# ML estimates for materials that may not exist (not first-principles results)

- ZrSc13SnAs4P9 (I-4m2): ML-DFT-r2SCAN shear elastic modulus 62 GPa
- t-HfO$_{2}$(001) covered by tetragonal Mn$_{2}$Au(001): ML-r²SCAN+rVV10 (remark: this method failed a lab check) work of separation per unit area 1.4 J m-2
- monoclinic GaSb$_{24}$As$_{7}$S$_{48}$ (#8): ML-DFT-HSE06 predicted band gap 1.8 eV
- hexagonal TiFe$_{3}$Co (#194): ML-DFT-r2SCAN incompressibility 159 GPa
- La2BiSe (R-3m): ML-DFT-r2SCAN shear elastic modulus 33 GPa
- GaP/Al$_{x}$Ga$_{1-x}$Sb (x = 0.4375) interface, strained to InAs$_{0.875}$P$_{0.125}$ (001): ML-HSE06 with spin–orbit coupling (remark: this method failed a lab check) valence band lineup (GaP measured from Al$_{0.4375}$Ga$_{0.5625}$Sb) -0.3 eV
- CaY2HfO6 (R3): ML-DFT-HSE06 predicted band gap 6.3 eV
- cubic Mg$_{4}$Sc$_{3}$Zn$_{9}$Ag$_{12}$Pt$_{3}$ (#216), (110) face: ML-DFT-r2SCAN E$_{ads}$(H) from r2SCAN -0.6 eV
- orthorhombic Lu$_{2}$SnO$_{4}$ (#64), (010) face: ML-DFT-r2SCAN surface energy σ 0.5 J m-2
- triclinic LiGeSe$_{2}$ (#2), antimony at the selenium position: ML-r²SCAN with HSE06 band edges (remark: further charges may be stable) transition level ε(−/0) measured from the VBM 1.1 eV
- AlGeP (P3m1), C on P's site: ML-DD-RSH-CAM (remark: further charges may be stable) transition level ε(0/+) measured from the VBM 0.0 eV
- TaS$_{2}$/1L-α-In$_{2}$Se$_{3}$ (tetrahedral In down) contact: ML-r²SCAN+rVV10 work per unit area to rigidly separate the interface 0.3 J m-2
- orthorhombic LaRh(001) on a rhombohedral InF$_{3}$(0001) substrate: ML-r²SCAN+rVV10 with HSE06 band edges (remark: this method failed a lab check) n-type SBH 0.0 eV
- amorphous Nb-K-Si-Zr-O (cation ratio Nb:K:Si:Zr = 37:29:22:12): ML-r²SCAN+rVV10 (remark: a learned potential made the glass) mass density 3.5 g cm⁻³
- two-layer AsI$_{3}$: ML-r²SCAN+rVV10 (remark: this method failed a lab check) separation energy per unit area 0.21 J m-2
- Al$_{0.4375}$Ga$_{0.5625}$As$_{0.4375}$P$_{0.5625}$/AlAs$_{1-x}$P$_{x}$ (x = 0.875) interface, strained to Si$_{0.75}$Ge$_{0.25}$ (001): ML-HSE06 with spin–orbit coupling (remark: this method failed a lab check) valence band lineup (Al$_{0.4375}$Ga$_{0.5625}$As$_{0.4375}$P$_{0.5625}$ measured from AlAs$_{0.125}$P$_{0.875}$) 0.5 eV
- amorphous B-Si-Nb-O (cation ratio B:Si:Nb = 53:30:17): ML-r²SCAN with HSE06's shift (remark: a learned potential made the glass; this method failed a lab check) predicted optical band gap E$_{g}$ from the Tauc plot 4.9 eV
- α-Al(110) on an orthorhombic Ba$_{3}$P$_{4}$(100) substrate, fit 3: ML-r²SCAN+rVV10 with HSE06 band edges (remark: this method failed a lab check) n-type SBH 0.3 eV
- rock salt-structured KBr(110)/Cu(111) interface: ML-r²SCAN+rVV10 with HSE06 band edges n-type SBH 2.3 eV
- monoclinic FrFe$_{2}$Cl$_{7}$ (#13): ML-r²SCAN+U+rVV10 conduction-band effective mass 36 m₀
- FeNi/a-HfO$_{2}$ gate stack: ML-DFT-r2SCAN (remark: a learned potential made the glass; this method failed a lab check) WF_eff 4.3 eV
- Li2Hf6NiN4O8 (P21), (110) surface, from the bulk band edges: ML-DFT-r2SCAN valence band maximum below the vacuum level 4.8 eV
- Mg$_{x}$Zn$_{1-x}$O (x = 0.125)/Al$_{x}$Ga$_{1-x}$N (x = 0.75) interface, strained to GaN (0001): ML-HSE06 with spin–orbit coupling (remark: this method failed a lab check) conduction band lineup (Al$_{0.75}$Ga$_{0.25}$N measured from Mg$_{0.125}$Zn$_{0.875}$O) 1.1 eV
- orthorhombic GaZr$_{6}$N$_{4}$ (#63): ML-DFT-r2SCAN room-temperature resistivity 63 μΩ·cm